Estimated by a model fitted to DFT

ML-estimated HSE06 run on wurtzite ZnO (P63mc), Br_O-Na_Zn complex finished: neutral binding energy = 3.21 eV